Machine-learning estimates, not calculations

cubic Fe3O4(110) on top of orthorhombic ScAlN2(010) [wurtzite (10-10)] by estimated r2SCAN+rVV10 (remark: this method failed a lab check: work of separation) → ideal work of separation 2.55 J m-2
rhombohedral MoB2(10-11) on top of rhombohedral KTbS2(10-14) by estimated r2SCAN+rVV10 (remark: this method failed a lab check: work of separation) → ideal work of separation 1.54 J m-2
hexagonal Nb3Se4(10-10) on top of trigonal HfTe2(0001) by estimated r2SCAN+rVV10 → ideal work of separation 0.79 J m-2
cubic Pd13Te3(111) on top of orthorhombic GeSe(100) by estimated r2SCAN+rVV10 (remark: this method failed a lab check: work of separation) → ideal work of separation 1.76 J m-2
tetragonal ZrAl3(101) on top of fcc Ag(100) by estimated r2SCAN+rVV10 → ideal work of separation 2.36 J m-2
C2/m Al2O3(100) on Pca21 CoAsS(100) by estimated r2SCAN+rVV10 → ideal work of separation 0.45 J m-2
tetragonal FePt(001) on top of cubic ZrB12(100) by estimated r2SCAN+rVV10 → ideal work of separation 4.96 J m-2
antiperovskite Ti3InN(111) on top of hexagonal NbN(10-11) by estimated r2SCAN+rVV10 → ideal work of separation 3.73 J m-2